Estimates, from a fitted model

Table. ML-estimated band gap [eV].
Zn2(SmO3)(OH): 3.66
Tl2EuGeSe4: 1.64
rubidium gadolinium zinc oxide (RbGdZnO3): 4.45
CaSnAg2Se3S: 1.46
praseodymium europium gallium phosphide (PrEu3GaP4): 0.61
potassium holmium indium fluoride (K4Ho3In2F19): 7.48
S3Cu: 1.93
AlBiTeBr4: 1.80
Cu2H6C2Se: 3.07
Ga1.5Sb0.5Te0.03: 0.76
Hf0.8Zr0.2IN: 2.00
Pd0.97Pt0.03SnSe4: 0.81
NaInAs2S7: 2.31
K2CdSe1.95S0.05O6 (No. 166): 4.83
ZrN2Cl: 2.58
V2Fe4Ge4O19: 2.35
holmium iron manganese oxide (HoFe0.69Mn0.31O3) (No. 62): 1.66
gallium bismuth arsenide (GaBi0.01As0.99): 1.29
YbPO3: 2.68
Ba0.97S1.85Se0.15: 2.50
CsBiS1.96Se0.04 (No. 14): 1.40
RbSnAsSe5 (No. 55): 1.54
ZnIn2O4: 3.07
Gd2CBr0.2Cl1.8 (P-3m1): 0.49